Learned estimates of DFT results (not first-principles results).

| formula | theory | remark | mass density ρm [g/cm3] |
|---|---|---|---|
| amorphous indium-silicon-sulfur (14 at.% In, 30 at.% Si and 56 at.% S) | ML-r2SCAN+rVV10 | a learned potential made the glass | 2.72 |
| amorphous Co74B20La6 | ML-r2SCAN | a learned potential made the glass | 8.02 |